ScH2 on Si(110); ML-DFT (r2SCAN); interface energy per unit area 0.74 J m-2
ScAg3GaBi3 (space group #160); ML-r2SCAN+rVV10; shear modulus 16.8 GPa
Co2PdPt (space group #187); ML-DFT (r2SCAN); ħω_p 6.13 eV
BaYZn3AlO7 (space group #63); ML-r2SCAN+U; CBM effective mass 0.39 m0